# Neural-network predictions for known or invented materials

monoclinic Ca<sub>3</sub>Nd<sub>4</sub>O<sub>9</sub> [#9]
functional: ML-r2SCAN+rVV10
bulk elastic modulus: 126 GPa